Formula  Symmetry  Case  Method  Remark  Result
K2Pr2SnTe8Se4  P21  (100) surface  ML-r2SCAN  4f levels left out  ionization potential (IP) 4.81 eV
junction between In0.5625Ga0.4375P and CdSe grown on GaAs(110)  -  -  ML-HSE06+SOC  this method failed a lab check  band offset VBM(In0.5625Ga0.4375P) − VBM(CdSe) 0.04 eV
LaPd  Pm-3m, no. 221  -  ML-r2SCAN  -  average linear thermal expansion coefficient at 300 K 13.9 10⁻⁶/K
Co3Ga3Zn  Pmma, no. 51  -  ML-r2SCAN  -  ħω_p 3.05 eV